Surrogate-model predictions

Q: What does ML-predicted HSE06 give for Zn on Si's site next to interstitial Fe in β-Si3N4 (remark: shallow levels aren't counted)?
A: The location of ε(+2/+1) above the valence band edge is 0.54 eV.